Learned estimates of DFT results for real and hypothetical materials:

1. Sr4Sn2Mo2O13 [R-3c]: ML-HSE06 predicted E_gap 1.60 eV
2. amorphous In0.88Sn0.1Zn0.02O1.54: ML-r2SCAN+rVV10 (remark: a learned potential made the glass) formation energy E_f -1.77 eV/atom